Estimated by a model fitted to DFT

| Compound | Functional | Remark | Result |
|---|---|---|---|
| Be(0001)/YSi(111) interface | ML-estimated r2SCAN+rVV10 | this method has passed no lab check, and failed one on pairs that react | work of separation (WoS) 2.1 J/m2 |
| Pm-3m ScAl3(100) on P4/mbm V3B2(201) | ML-estimated r2SCAN+rVV10 | - | work of interfacial separation 3.7 J/m2 |
| F-43m CdSe(100)/R-3m CuGaO2(01-12) interface | ML-estimated r2SCAN+rVV10 | - | work of interfacial separation 0.6 J/m2 |
| Pm-3m PrHg(110)/R-3c PrAlO3(11-20) interface | ML-estimated r2SCAN+rVV10 | this method failed a lab check: work of separation | work of interfacial separation 1.8 J/m2 |
| I4/mmm MoSi2(110) on F-43m GaP(110) | ML-estimated r2SCAN+rVV10 | this method failed a lab check: work of separation | work of interfacial separation 1.6 J/m2 |
| I-43d Y2C3(110)/Im-3m V(110) interface | ML-estimated r2SCAN+rVV10 | - | work of interfacial separation 4.1 J/m2 |
| I4/mmm SrGa4(101) on R3m NiS(11-20) | ML-estimated r2SCAN+rVV10 | - | work of interfacial separation 1.6 J/m2 |
| Mg(0001)/BaWO4(101) interface | ML-estimated r2SCAN+rVV10 | this method failed a lab check: a work of adhesion's change between two substrates | work of separation (WoS) 0.4 J/m2 |
| Fm-3m Al(100)/Pnma PtSi(101) interface | ML-estimated r2SCAN+rVV10 | - | work of interfacial separation 2.6 J/m2 |
| Zr(0001)/MoC(10−11) interface | ML-estimated r2SCAN+rVV10 | this method has passed no lab check, and failed one on pairs that react | work of separation (WoS) 4.4 J/m2 |
| Im-3m Ta(110)/P-3m1 CaO2H2(0001) interface | ML-estimated r2SCAN+rVV10 | this method failed a lab check: work of separation | work of interfacial separation 0.4 J/m2 |
| Fm-3m YH2(111)/Cmc2_1 Ag2GeS3(100) interface | ML-estimated r2SCAN+rVV10 | this method failed a lab check: work of separation | work of interfacial separation 1.4 J/m2 |
| P4/mmm MnIr(101)/Pm-3m PbTiO3(100) interface | ML-estimated r2SCAN+rVV10 | this method failed a lab check: work of separation | work of interfacial separation 1.9 J/m2 |
| P4_2/mnm SnO2(101)/R-3m CuRhO2(10-14) interface | ML-estimated r2SCAN+rVV10 | - | work of interfacial separation 2.1 J/m2 |
| I-42d CuAlS2(101)/I4/mmm Ba2ZrO4(110) interface | ML-estimated r2SCAN+rVV10 | - | work of interfacial separation 1.2 J/m2 |
| P6_3/mmc Lu(10-10)/P6_3/mcm Nb5N6(10-12) interface | ML-estimated r2SCAN+rVV10 | - | work of interfacial separation 4.1 J/m2 |
| P6_3/mmc Hf(10-10)/Pm-3n V3Sb(100) interface | ML-estimated r2SCAN+rVV10 | - | work of interfacial separation 4.2 J/m2 |
| I4/mcm Ta2B(101) on Cmcm CaSO4(001) | ML-estimated r2SCAN+rVV10 | this method failed a lab check: work of separation | work of interfacial separation 0.8 J/m2 |
| Pm-3m TiRu(111)/I4_1/amd BaCu2O2(100) interface | ML-estimated r2SCAN+rVV10 | this method failed a lab check: work of separation | work of interfacial separation 2.8 J/m2 |
| P-3m1 PdTe2(0001)/P6_3/m Nb3S4(11-20) interface | ML-estimated r2SCAN+rVV10 | - | work of interfacial separation 0.6 J/m2 |
| I-4 Zr3Te(100)/P-6m2 MoP(10-10) interface | ML-estimated r2SCAN+rVV10 | - | work of interfacial separation 3.1 J/m2 |
| Ca(001)/AlF3(01−12) interface | ML-estimated r2SCAN+rVV10 | this method failed a lab check: a work of adhesion's change between two substrates | work of separation (WoS) 1.1 J/m2 |
| Fm-3m PtSn2(110)/R-3m PdCoO2(01-12) interface | ML-estimated r2SCAN+rVV10 | - | work of interfacial separation 1.4 J/m2 |
| R-3c Ni3C(11-23) on C2/m Hf2Te(001) | ML-estimated r2SCAN+rVV10 | - | work of interfacial separation 2.4 J/m2 |
| Fm-3m Co(110)/P6_3/mmc Ti(10-10) interface | ML-estimated r2SCAN+rVV10 | - | work of interfacial separation 5.4 J/m2 |
| R-3m PtCoO2(0001)/P-42_1c Pd4S(110) interface | ML-estimated r2SCAN+rVV10 | - | work of interfacial separation 4.6 J/m2 |
| P6_3/mmc Zn(0001)/Cmcm SrSn(010) interface | ML-estimated r2SCAN+rVV10 | - | work of interfacial separation 1.2 J/m2 |
| P6_3/mcm Nb5N6(0001)/R-3c Ga2O3(0001) interface | ML-estimated r2SCAN+rVV10 | this method failed a lab check: work of separation | work of interfacial separation 3.9 J/m2 |
| P42/n Ag4SiO4(101) on Pnma GeSe(100) | ML-estimated r2SCAN+rVV10 | - | work of interfacial separation 1 J/m2 |
| Im-3m Nb(110)/P6_3/mmc Ti3Al(20-21) interface | ML-estimated r2SCAN+rVV10 | - | work of interfacial separation 4 J/m2 |
| P6/mmm ThIr5(11-21)/Fd-3m YIr2(111) interface | ML-estimated r2SCAN+rVV10 | - | work of interfacial separation 4.6 J/m2 |
| P-62m CaP(10-10) on Fm-3m KBr(100) | ML-estimated r2SCAN+rVV10 | - | work of interfacial separation 0.6 J/m2 |